RuGa on CdZnTe2(001) by ML-r2SCAN -> interfacial energy γ 0.80 J m⁻²
monoclinic Cs2HgSnS4 (P21/c) by ML-r2SCAN+rVV10, without spin-orbit coupling, averaged at 300 K, over all directions -> mean hole effective mass m_h* 3.2 m₀
Sc4NiIr3 (R-3m) by ML-r2SCAN -> Drude plasma energy ħΩ_p 4.33 eV
NaBaGa3N4 (P2/m) by ML-r2SCAN+rVV10 -> predicted electronic band gap 1.61 eV
InGaAs (In fraction 0.5)/AlAsP (P fraction 0.5625) heterojunction (substrate: GaAs(001)) by ML-HSE06 + spin-orbit coupling (remark: this method failed a lab check) -> ΔE_v (In0.5Ga0.5As relative to AlAs0.4375P0.5625) 0.93 eV
Im-3m Na(110) on Pnnm CaCl2(010) by ML-r2SCAN+rVV10 with HSE06 band edges (remark: this method failed a lab check) -> Schottky barrier height for electrons 1.65 eV
a-SiO2–ZrO2–Sc2O3 (72.7 mol% SiO2, 20.3 mol% ZrO2, 7 mol% Sc2O3) by ML-r2SCAN (remark: a learned potential made the glass) -> formation energy per atom -3.10 eV per atom
LaPtSbO6 (P312) by ML-r2SCANh (remark: without LO-TO splitting) -> highest phonon wavenumber at q = 0 (without LO–TO splitting) 688 1/cm
PbCdGeS4 (Amm2), S vacancy by ML-HSE06 (remark: further charges may be stable) -> E(0/+) - E_VBM 1.01 eV
YBi2 (Pnma) by ML-r2SCAN -> bulk modulus B_0 55 GPa
CsNbB2O6 (Cmc21) by ML-r2SCAN -> predicted electronic band gap 3.89 eV
orthorhombic Ba3Cu4Sn4 (Immm) by ML-r2SCAN -> formation energy -0.39 eV per atom
orthorhombic ZrPtF (Pnna), (110) surface plane by ML-PBEsol -> workfunction 3.98 eV
a-Ge31Sb27Se16S26 (at.%) by ML-r2SCAN+rVV10 (remark: a learned potential made the glass) -> formation energy per atom -0.08 eV per atom
ML tin monoxide contacted by rhodium(111) by ML-r2SCAN+rVV10 -> unrelaxed work of adhesion 2.33 J m⁻²
LaAuSbS (R-3m) by ML-r2SCAN+rVV10 -> bulk modulus B_0 68 GPa
triclinic MgSb2O5 (P-1) by ML-r2SCAN -> effective mass of electrons 0.88 m₀
vanadium monoboride (101) covered by CuZn(110) by ML-r2SCAN+rVV10 (remark: this method failed a lab check) -> ideal work of separation 3.31 J m⁻²
rhombohedral BeAl4As4Se (R3m), Fe_Be, in the growth that favours it most by ML-r2SCAN with HSE06 band edges (remark: further charges may be stable) -> E_form (E_F at midgap) 0.66 eV
P in Co at 650 K by ML-r2SCAN -> free energy of grain boundary segregation -0.86 eV
amorphous Si97Ba3 oxide by ML-r2SCAN with HSE06's shift (remark: a learned potential made the glass; this method failed a lab check) -> predicted Tauc-plot optical bandgap 7.51 eV
Sr4ZrN4 (P-1), neutral N vacancy, N-rich by ML-r2SCAN -> formation energy E_f 2.59 eV
monoclinic ordered Rb0.5Li0.5MnSi2O6 (P21) by ML-r2SCAN+U (remark: without LO-TO splitting) -> highest phonon wavenumber at q = 0 (without LO–TO splitting) 1131 1/cm
triclinic Cs2KGa3F12 (P-1) by ML-r2SCAN -> predicted electronic band gap 6.59 eV